crystal & space group & case & functional & remark & result \\
\hline
monoclinic BaB$_2$Se$_4$ & Cc & N$_{\mathrm{Se}}$, in the growth limit that most favours this defect & ML-r²SCAN+rVV10 with HSE06 band edges & further charges may be stable & formation energy with Fermi level in mid gap 2.13 eV \\
monoclinic lutetium tantalate (LuTaO$_4$) & C2/c & W$_{\mathrm{Ta}}$, in the growth limit that most favours this defect & ML-r²SCAN with HSE06 band edges & further charges may be stable & formation energy with Fermi level in mid gap -0.39 eV \\
BaSr2GaO4H & I4/mcm & Sr vacancy, in the growth that favours it most & ML-r²SCAN with HSE06 band edges & further charges may be stable & formation energy with Fermi level in mid gap 0.37 eV \\
rhombohedral ZnCd$_4$S$_5$ & R3m & H$_{\mathrm{i}}$, in the growth limit that most favours this defect & ML-r²SCAN with HSE06 band edges & further charges may be stable & formation energy with Fermi level in mid gap 1.19 eV \\
orthorhombic hafnium trisulfide (HfS$_3$) & Cmcm & N$_{\mathrm{S}}$, in the growth limit that most favours this defect & ML-r²SCAN+rVV10 with HSE06 band edges & further charges may be stable & formation energy with Fermi level in mid gap 2.61 eV \\
tetragonal Ba$_2$TeF$_2$ & I4/mmm & Vac$_{\mathrm{F}}$, in the growth limit that most favours this defect & ML-r²SCAN with HSE06 band edges & further charges may be stable & formation energy with Fermi level in mid gap 0.24 eV \\
monoclinic magnesium sesquicarbide (Mg$_2$C$_3$) & C2/m & H$_{\mathrm{i}}$ & an ML model of the study of a defect (r²SCAN, against HSE06's band edges, with one trapped carrier's self-interaction removed) & further charges may be stable & defect's formation energy in mid-gap, under the growth that favours it 1.60 eV \\
AgBi2AlSe5 & Cmc21 & Ag on Bi's site, in the growth that favours it most & ML-r²SCAN with HSE06 band edges & further charges may be stable & formation energy with Fermi level in mid gap 0.20 eV \\